Output of a DFT surrogate

ML-r2SCAN predicts that Ir4Pd5Ru (P-31m) has a bulk modulus of 265 GPa.